Surrogate-model predictions

* orthorhombic OsP2(001) covered by tetragonal CuGaS2(101): ML-r2SCAN+rVV10 work of separation 1.58 J/m²